Machine-learning estimates, not calculations

- HfO2 (space group Pca21), As on O's site next to Zr on Hf's site: ML-predicted hybrid DFT (HSE06) pair binding energy (positive means attraction) for As_O (q = +3) + Zr_Hf (q = 0) ⇌ (As_O–Zr_Hf) (q = +3) 0.13 eV
- 4H-SiC (space group P63mc), substitutional vanadium impurity at the Si site next to a substitutional Mg impurity at the C site: ML-predicted hybrid DFT (HSE06) (remark: shallow levels aren't counted) (0/-) defect level below the bottom of the conduction band 1.63 eV